# Surrogate-model predictions for known or invented materials

- Ba5Na2P2CF6 (C2/c): ML-HSE06 ion-clamped dielectric constant 3.99